Estimates, from a fitted model

For each compound: ML-estimated volume per atom [Å³]; ML-estimated ΔH_f [eV/atom]; ML-estimated thermal conductivity κ [W/(m K)]; ML-estimated Debye temperature [K]; ML-estimated Young's modulus E [GPa]
Sr2CuTe0.07W0.93O6 = 12.37, -2.50, 2.49, 362, 150
BaGd2Ti3O10 = 12.64, -3.53, 1.51, 469, 202
CsTl0.89Cl2.7F0.3 = 32.6, -1.57, 0.424, 130, 18.9
CsCr2AgO7 [Pnma] = 17.22, -1.61, 1.02, 203, 25.9
La6TeO12 = 15.83, -3.36, 2.37, 392, 155
Sr3Ga2P6H6O18 = 12.32, -2.25, 1.72, 385, 67
AuC3Cl2H9OSi = 12.69, -0.39, 1.48, 194, 12.6
NdSc4Al3O12 = 10.65, -3.76, 3.70, 686, 265
Ru13H4F5O = 10.85, -0.52, 11.5, 365, 170
Ce2ZrIn8 = 25.0, -0.49, 21.1, 205, 86
Hf6Ga16Rh7 [Fm-3m] = 15.82, -0.71, 5.0, 289, 171
Nd3AgSiS7 = 21.7, -1.76, 0.91, 288, 89
Ca2FeSbO6 = 11.63, -2.46, 4.18, 559, 214
MnSe9 = 26.3, -0.14, 1.32, 159, 28.7
Tl0.1K1.9NaVF6 = 14.62, -3.17, 1.76, 360, 58
NaLiV2O4F4 = 12.10, -2.69, 1.95, 391, 63
AlBiSBr4 = 31.2, -1.01, 0.499, 135, 19.0
AgSc(SiO3)2 [C2/c] = 11.87, -2.92, 2.72, 504, 140
Au3Ga = 16.55, -0.12, 28.1, 141, 55
AlBiSeBr4 = 32.2, -0.97, 0.471, 131, 18.7
TiRh0.9Pd0.1 = 14.86, -0.72, 15.2, 344, 158
Mn2Al2Li10Br2O11 = 11.16, -2.37, 2.63, 500, 103
NaSc(WO4)2 = 11.86, -2.65, 3.05, 369, 114
LaFeAl2 = 19.38, -0.39, 4.00, 291, 93